Surrogate-model predictions

R-3m Y2C(10-14) on P4/nmm WO3(001) | ML-r²SCAN+rVV10 (remark: this method failed a lab check: work of separation) | W_sep: 3.85 J m-2
MoSi-terminated A15-type Mo3Si(001) with an AgMg(110) overlayer | ML-r²SCAN+rVV10 (remark: this method has passed no lab check, and failed one on pairs that react) | W_sep: 2.51 J m-2
Ag(001) on WSi2(101) (molybdenum disilicide structure) | ML-r²SCAN+rVV10 (remark: this method has passed no lab check, and failed one on pairs that react) | W_sep: 2.32 J m-2
Cu2HgSiTe4(001) (I-42m)/Na3OCl(100) (Pm-3m) interface | ML-r²SCAN+rVV10 | W_sep: 0.86 J m-2